ML estimates for materials that may not exist

Pd$_{2}$Ge(10$\bar{1}$0) grown on GaP(111)A, lattice match 2 was studied in ML-r²SCAN+rVV10 (remark: this method failed a lab check), where its work of separation W$_{sep}$ equals 2.05 J m⁻². Within ML-HSE06, a nitrogen-on-sulfur substitution in wurtz-stannite Ag$_{2}$CdSiS$_{4}$ (remark: further charges may be stable) is found to have a (0/−) CTL above the VBM of 0.60 eV. ZnSe(111)A on Nd$_{2}$O$_{3}$(01$\bar{1}$1), lattice match 2 was studied in ML-r²SCAN+rVV10 with HSE06 band edges (remark: 4f levels left out), where its valence band offset E$_{v}$(ZnSe) − E$_{v}$(Nd$_{2}$O$_{3}$) equals 1.70 eV. A neutral arsenic monovacancy in AgAs$_{2}$ in #14 (As-rich chemical potentials) was studied in ML-r2SCAN, where its defect formation energy equals 1.40 eV.